# Predictions of a model fitted to DFT for known or invented materials (not simulated directly)

compound, symmetry, functional, m_n* parallel to the (001) plane [m0]
Na₃Rb₂KAs₂, "P3m1, no. 156", ML-r2SCAN+rVV10, 0.143
HoAgTe₂, "I4₁md, no. 109", ML-DFT (r2SCAN), 0.34
Bi₂NiO₄, "I4/mmm, no. 139", ML-DFT (r2SCAN), 0.32
KAs₄O₆F, "P6/mmm, no. 191", ML-r2SCAN+rVV10, 0.70